Crystal & Theory & VBO (film relative to the substrate) [eV] \\
\hline
film of YScO$_{3}$(110) on SiC(110) [F-43m] & ML-r2SCAN+rVV10 with HSE06 band edges & -2.27 \\